Surrogate-model predictions

Formula & Symmetry & Case & Theory & Result \\
\hline
wurtzite GaN & P63mc & oxygen replacing a nitrogen atom next to a tantalum atom occupying a gallium site & ML-predicted HSE06 & binding energy (positive if they attract) (O_N(+1) + Ta_Ga(0) → O_N–Ta_Ga(+1)) 0.28 eV \\
ZrSiO4 & I41/amd & Ag-on-Si substitution in the first coordination shell of an empty Si lattice site & ML-estimated HSE06 & energy lowering upon pairing, Ag_Si(-3) + v_Si(-4) → Ag_Si–v_Si(-7) -2.29 eV \\